Surrogate-model predictions

At the ML-predicted HSE06 level, the (Mn_Al + Mo_Al) complex in wurtzite aluminum nitride (space group P6₃mc) shows a pairing energy (Mn_Al⁰ + Mo_Al²⁺ -> (Mn_Al–Mo_Al)²⁺, > 0 is attractive) of 0.52 eV.
According to surrogate HSE06, the (As_Hf + In_Hf) complex in m-hafnium oxide has a pairing energy (neutral pair from neutral constituents, > 0 is attractive) of 3.36 eV.
According to ML-estimated HSE06, the (Fe_Si + Zr_Si) complex in alpha-quartz silica has a pairing energy (neutral pair from neutral constituents, > 0 is attractive) of 0.3 eV.
At the ML-estimated HSE06 level, the (B_C + Pd_C) complex in 4H-silicon carbide shows a pairing energy (Fermi level at the conduction band minimum, > 0 is attractive) of -0.46 eV.